These calculated values have been blurred a little, so none is exact.

For interstitial magnesium diffusion in 4H-SiC (P6₃mc, #186, 2+ charge state), the migration energy barrier Em parallel to the (0 0 1) plane at the approximate r2SCAN level of theory is 2.53 eV.
Question: For interstitial boron diffusion in ordered ferroelectric HfZrO₄ (Pc, #7, 3+ charge state), what is the migration energy along [1 0 0] in approximate r2SCAN? Answer: 0.69 eV.
The entry for Al migration by the interstitial mechanism in YF3 (Pnma, orthorhombic, charge +3) records the approximate r2SCAN migration energy along [0 1 0] as 2.02 eV.
Within the approximate r2SCAN approximation, the migration barrier for 3D percolation for migration of the Ge_Ta–V_Ta pair in rock-salt TaC (Fm3̄m, #225) (remark: The lowest form has the vacancy as far from the guest as the definition allows, so they may repel, and be kept together only by the definition) takes the value 4.14 eV.
With exchange and correlation described by approximate r2SCAN, the migration barrier for 3D percolation for interstitial magnesium diffusion in zinc-blende ZnTe (F4̄3m, #216, 2+ charge state) is about 0.78 eV.
For the migration barrier for 3D percolation of Mg migration by the interstitial mechanism in AlAs (F-43m, zinc-blende, charge +2), approximate r2SCAN yields about 1.1 eV.
Approximate r2SCAN migration energy barrier Em parallel to the (0 0 1) plane for B migration by the interstitial mechanism in BeO (P63mc, wurtzite, charge -1): 0.63 eV.
The migration barrier for 3D percolation that approximate r2SCAN assigns to interstitial bromine diffusion in rock-salt MgO (Fm3̄m, #225, 1- charge state) is about 2.2 eV.
The approximate HSE06 value of the migration energy along [1 0 0] for Li migration by the interstitial mechanism in HfZrO4 (Pc, ordered ferroelectric, charge +1) is about 0.9 eV.
The migration energy along [0 0 1] for interstitial palladium diffusion in orthorhombic Si₂N₂O (Cmc2₁, #36, neutral charge state), according to approximate r2SCAN, is about 0.81 eV.
The migration energy barrier Em parallel to the (0 0 1) plane that approximate r2SCAN assigns to migration of the Y_Al–V_Al pair in wurtzite AlN (P6₃mc, #186, 3- charge state) is about 2.7 eV.
Approximate r2SCAN migration barrier for 3D percolation for Nb migration by the vacancy mechanism in Al (Fm-3m, fcc, on Al's site, paired with a vacancy of Al): about 1.4 eV.
